| formula | symmetry | case | functional | remark | result |
|---|---|---|---|---|---|
| RaSe4 | Fm-3m | temperature: 300 | ML-r2SCAN meta-GGA | - | average LTC at 300 K excluding isotope scattering, from r2SCAN Boltzmann transport calculations 0.67 W m⁻¹ K⁻¹ |
| amorphous Al51La49 oxynitride with 18% N | - | - | ML-r²SCAN+rVV10 | a learned potential made the glass | Young's modulus 99 GPa |
| La3GdO4Br4 | P4mm | (112) surface, from the bulk band edges | ML-r2SCAN meta-GGA | - | VBM depth below vacuum 6.26 eV |
| Mn2SiGe3Ir6Pt6 | No. 164 | - | ML-HSE06 hybrid DFT | - | estimated band-gap energy 0.00 eV |
| Tl2Bi2SeS3 (001) surface | No. 2 | - | ML-r²SCAN+rVV10 | - | VBM depth below vacuum 4.78 eV |
| β-Co | - | dilute Fe dopant | ML-r2SCAN meta-GGA | - | solution enthalpy referenced to the pure solute element 0.07 eV |
| Ba3LaCr2F12 | No. 1 | - | ML-HSE06 hybrid DFT | - | estimated band-gap energy 3.46 eV |
| MgTiCo4 | F-43m | (110) surface | ML-r2SCAN meta-GGA | - | surface energy σ 2.21 J m⁻² |
| Ra2SrMoO6 | No. 225 | - | ML-r2SCAN meta-GGA | - | mh 2.91 m_0 |
| a-Zn0.78B0.22O0.465N0.43 | - | - | ML-r2SCAN meta-GGA | a learned potential made the glass | static dielectric constant 11.9 |
| CoAl(110) on Li-ended LiAlO2(101) (γ-LiAlO2 structure) | - | - | ML-r²SCAN+rVV10 with HSE06 band edges | - | n-type Schottky barrier 2.64 eV |
| ZnO (10-10) contacted by CuSe2 | - | - | ML-r²SCAN with HSE06 band edges | this method failed a lab check | n-type Schottky barrier 0.76 eV |
| Ni4B3 on GaN(000-1) | - | - | ML-r2SCAN meta-GGA | - | γ_int 1.82 J m⁻² |
| Cu2MnSiS4 | No. 121 | - | ML-r2SCAN meta-GGA | - | estimated band-gap energy 1.67 eV |
| BaGa4Ge2 | No. 54 | - | an ML model of the bands' velocities (r²SCAN, with PBEsol's spin-orbit correction) | - | ħω_p (r²SCAN) 2.97 eV |
| FrAlTe2 (11-1) surface | No. 15 | from the bulk band edges | ML-r2SCAN meta-GGA | - | VBM depth below vacuum 4.73 eV |
| Mg3Be on amorphous HfO2 | - | - | ML-r2SCAN meta-GGA | a learned potential made the glass | W_sep (unrelaxed) 2.03 J m⁻² |
| CaTa2O6 (010) surface | No. 26 | - | ML-r2SCAN meta-GGA | - | VBM depth below vacuum 7.00 eV |
| Li12U3WN12 | No. 221 | - | ML-r2SCAN meta-GGA | - | rigidity modulus 83 GPa |
| Ba5WN4F2 | No. 38 | - | ML-r2SCAN meta-GGA | - | bulk modulus K 58 GPa |
| amorphous Hf77Fe16Si7 oxynitride with 18% N | - | - | ML-r2SCAN meta-GGA | a learned potential made the glass | static dielectric constant 19.5 |
| Ba2SrMnO4 (0001) surface | No. 152 | - | ML-r²SCAN+U | - | VBM depth below vacuum 2.49 eV |
| BaGeO3 (001) [P212121] deposited on Ag2BaS2 (10-11) [P-3m1] | - | - | ML-r²SCAN+rVV10 | this method failed a lab check | work per unit area to separate the interface into two free surfaces 0.66 J m⁻² |
| amorphous CaO on Ga2AsSb | - | - | ML-r²SCAN with hybrid band edges | a learned potential made the glass; this method failed a lab check | electron injection barrier 1.80 eV |